Estimates, from a fitted model

ML-estimated highest phonon frequency [cm⁻¹]:
RbP3, 610
Co2MgS4, 394
Al3Na8Ge7Te22, 349
PGeS, 464
Zr7P4, 371
C2P2O, 1837
Al4In2O9, 789
O4ScTa, 848
TlLiRb2Cl6, 307
cubic KB4.8195Ni0.8505 (Pm-3m, #221), 1062
GaAs0.86P0.14, 348
tetragonal BaSbPbClO6 (P4mm, #99), 871
Hf0.17Zr0.83SiO4, 1017
In2Ti2O7, 818
Ni3Cs2, 298
hexagonal NiTa4S8 (P63/mmc, #194), 419
LiKC2, 2059
Cr3Y4LaO12, 718
TaLi6Br8, 273
CoPSe3, 496
Tm2LiTbO5, 685
cubic Ce0.4La0.6 (Fm-3m, #225), 146
Mn5Li22P4S26, 544
Bi2Al4ScI3O18, 896
NiTiSm2O6, 712
cubic Zr3.66Si0.34 (Pm-3n, #223), 274
InNdSrO4, 615
ScF2, 450
ZnNb2Sr3O9, 823
SnICl, 219
Y0.2Al0.8N, 824
BiS, 248